Task: estimate the ML-r²SCAN with hybrid band edges result for the amorphous Si0.7Be0.3O1.7/Si interface (remark: a learned potential made the glass; this method failed a lab check).
Answer: CBO (Si0.7Be0.3O1.7 relative to Si) 3.0 eV

Task: estimate the ML-r²SCAN with hybrid band edges result for the amorphous Si0.8Er0.2O1.38N0.35/3C-SiC interface (remark: a learned potential made the glass; this method failed a lab check; 4f levels left out).
Answer: CBO (Si0.8Er0.2O1.38N0.35 relative to 3C-SiC) 3.2 eV

Task: estimate the ML-r²SCAN with hybrid band edges result for amorphous Al0.9Ba0.1O1.45 on GaN (remark: a learned potential made the glass; this method failed a lab check).
Answer: CBO (Al0.9Ba0.1O1.45 relative to GaN) 2.5 eV

Task: estimate the ML-r²SCAN with hybrid band edges result for the amorphous Al0.5P0.5O1.22N0.52/4H-SiC interface (remark: a learned potential made the glass; this method failed a lab check).
Answer: CBO (Al0.5P0.5O1.22N0.52 relative to 4H-SiC) 2.3 eV

Task: estimate the ML-r²SCAN with hybrid band edges result for the amorphous Si0.9Mg0.1O1.9/SiGe interface (remark: a learned potential made the glass; this method failed a lab check).
Answer: CBO (Si0.9Mg0.1O1.9 relative to SiGe) 3.4 eV

Task: estimate the ML-r²SCAN with hybrid band edges result for amorphous Ti0.8Y0.2O1.9 on Ge (remark: a learned potential made the glass; this method failed a lab check).
Answer: CBO (Ti0.8Y0.2O1.9 relative to Ge) 1.3 eV

Q: What does ML-r²SCAN with hybrid band edges give for the amorphous Er0.5Zn0.5S0.91N0.23/InAs interface (remark: a learned potential made the glass; this method failed a lab check; 4f levels left out)?
A: The CBO (Er0.5Zn0.5S0.91N0.23 relative to InAs) is 2.5 eV.

Q: What does ML-r²SCAN with hybrid band edges give for the amorphous Mg0.6Zr0.4O1.4/4H-SiC interface (remark: a learned potential made the glass; this method failed a lab check)?
A: The CBO (Mg0.6Zr0.4O1.4 relative to 4H-SiC) is 0.5 eV.

Q: What does ML-r²SCAN with hybrid band edges give for the amorphous Ho2Ga2O7/SiGe interface (remark: a learned potential made the glass; this method failed a lab check; 4f levels left out)?
A: The CBO (Ho2Ga2O7 relative to SiGe) is 1.1 eV.

Task: estimate the ML-r²SCAN with hybrid band edges result for the amorphous Al0.8Si0.2O0.36N0.83/ML MoTe2 interface (remark: a learned potential made the glass; this method failed a lab check).
Answer: CBO (Al0.8Si0.2O0.36N0.83 relative to MoTe2) 1.2 eV

Task: estimate the ML-r²SCAN with hybrid band edges result for the amorphous Sm0.6Zr0.4O1.7/4H-SiC interface (remark: a learned potential made the glass; this method failed a lab check; 4f levels left out).
Answer: CBO (Sm0.6Zr0.4O1.7 relative to 4H-SiC) 0.1 eV

Task: estimate the ML-r²SCAN with hybrid band edges result for the amorphous Si0.8La0.2O1.9/SiGe interface (remark: a learned potential made the glass; this method failed a lab check).
Answer: CBO (Si0.8La0.2O1.9 relative to SiGe) 3.2 eV

Task: estimate the ML-r²SCAN with hybrid band edges result for the amorphous Zr0.9Si0.1O2/ML MoSe2 interface (remark: a learned potential made the glass; this method failed a lab check).
Answer: CBO (Zr0.9Si0.1O2 relative to MoSe2) 1.5 eV

Task: estimate the ML-r²SCAN with hybrid band edges result for the amorphous Al0.8Zr0.2O1.6/Ge interface (remark: a learned potential made the glass; this method failed a lab check).
Answer: CBO (Al0.8Zr0.2O1.6 relative to Ge) 2.8 eV

Q: What does ML-r²SCAN with hybrid band edges give for amorphous Sc0.6Ga0.4O1.5 on 4H-SiC (remark: a learned potential made the glass; this method failed a lab check)?
A: The CBO (Sc0.6Ga0.4O1.5 relative to 4H-SiC) is 0.2 eV.

Q: What does ML-r²SCAN with hybrid band edges give for the amorphous Y0.8Si0.2O1.6/Ge interface (remark: a learned potential made the glass; this method failed a lab check)?
A: The CBO (Y0.8Si0.2O1.6 relative to Ge) is 2.9 eV.

Task: estimate the ML-r²SCAN with hybrid band edges result for the amorphous Sr0.9Hf0.1Se1.1/Ge interface (remark: a learned potential made the glass; this method failed a lab check).
Answer: CBO (Sr0.9Hf0.1Se1.1 relative to Ge) 1.8 eV

Q: What does ML-r²SCAN with hybrid band edges give for amorphous Mg0.7Ta0.3O1.45 on monolayer WS2 (remark: a learned potential made the glass; this method failed a lab check)?
A: The CBO (Mg0.7Ta0.3O1.45 relative to WS2) is 2.4 eV.

Q: What does ML-r²SCAN with hybrid band edges give for the amorphous Ca0.6Si0.4O1.4/GaN interface (remark: a learned potential made the glass; this method failed a lab check)?
A: The CBO (Ca0.6Si0.4O1.4 relative to GaN) is 2.4 eV.

Task: estimate the ML-r²SCAN with hybrid band edges result for the amorphous Al0.6Nb0.4O1.9/InP interface (remark: a learned potential made the glass; this method failed a lab check).
Answer: CBO (Al0.6Nb0.4O1.9 relative to InP) 1.9 eV

Task: estimate the ML-r²SCAN with hybrid band edges result for the amorphous Zr0.8Mg0.2O1.8/InAs interface (remark: a learned potential made the glass; this method failed a lab check).
Answer: CBO (Zr0.8Mg0.2O1.8 relative to InAs) 3.0 eV

Q: What does ML-r²SCAN with hybrid band edges give for the amorphous Y0.9Nb0.1O1.6/4H-SiC interface (remark: a learned potential made the glass; this method failed a lab check)?
A: The CBO (Y0.9Nb0.1O1.6 relative to 4H-SiC) is -0.1 eV.

Q: What does ML-r²SCAN with hybrid band edges give for the amorphous Al0.9Hf0.1O1.33N0.15/4H-SiC interface (remark: a learned potential made the glass; this method failed a lab check)?
A: The CBO (Al0.9Hf0.1O1.33N0.15 relative to 4H-SiC) is 0.9 eV.

Q: What does ML-r²SCAN with hybrid band edges give for the amorphous HfO2/GaSb interface (remark: a learned potential made the glass; this method failed a lab check)?
A: The CBO (HfO2 relative to GaSb) is 2.3 eV.

Task: estimate the ML-r²SCAN with hybrid band edges result for amorphous Al0.8Er0.2O1.5 on GaN (remark: a learned potential made the glass; this method failed a lab check; 4f levels left out).
Answer: CBO (Al0.8Er0.2O1.5 relative to GaN) 2.3 eV

Q: What does ML-r²SCAN with hybrid band edges give for the amorphous Zn0.7Ta0.3O1.45/GaN interface (remark: a learned potential made the glass; this method failed a lab check)?
A: The CBO (Zn0.7Ta0.3O1.45 relative to GaN) is 0.8 eV.

Q: What does ML-r²SCAN with hybrid band edges give for the amorphous Nb0.5Zr0.5O1.37N0.59/GaN interface (remark: a learned potential made the glass; this method failed a lab check)?
A: The CBO (Nb0.5Zr0.5O1.37N0.59 relative to GaN) is 0.2 eV.

Task: estimate the ML-r²SCAN with hybrid band edges result for the amorphous Ca0.7La0.3O1.15/4H-SiC interface (remark: a learned potential made the glass; this method failed a lab check).
Answer: CBO (Ca0.7La0.3O1.15 relative to 4H-SiC) -0.5 eV

Q: What does ML-r²SCAN with hybrid band edges give for the amorphous AlSmO3/Ga2AsP interface (remark: a learned potential made the glass; this method failed a lab check; 4f levels left out)?
A: The CBO (AlSmO3 relative to Ga2AsP) is 1.7 eV.

Q: What does ML-r²SCAN with hybrid band edges give for amorphous In0.8Y0.2O1.5 on GaN (remark: a learned potential made the glass; this method failed a lab check)?
A: The CBO (In0.8Y0.2O1.5 relative to GaN) is -1.3 eV.

Task: estimate the ML-r²SCAN with hybrid band edges result for the amorphous Nb0.8Ti0.2Se1.46N0.63/4H-SiC interface (remark: a learned potential made the glass; this method failed a lab check).
Answer: CBO (Nb0.8Ti0.2Se1.46N0.63 relative to 4H-SiC) 0.0 eV

Task: estimate the ML-r²SCAN with hybrid band edges result for the amorphous Al0.5Nb0.5N1.17/4H-SiC interface (remark: a learned potential made the glass; this method failed a lab check).
Answer: CBO (Al0.5Nb0.5N1.17 relative to 4H-SiC) -0.5 eV